BaRh (Pnma); ML-r2SCAN meta-GGA; ρλ along the most favorable axis: 23.7 ×10⁻¹⁶ Ω m²